One useful number: YIn3Te3S has an ML-estimated work function of 4.23 eV.